ML estimates for known or invented materials (not first-principles results).

Calculations on dilute-limit W incorporation in face-centered cubic Pd with ML-r2SCAN yield a heat of solution from its element of -0.84 eV.
With ML-DD-RSH-CAM, we obtain for the H_i defect in ordered Hg0.25Cd0.75S [P-43m] (remark: further charges may be stable) a transition level above valence band (+1/0) of 2.10 eV.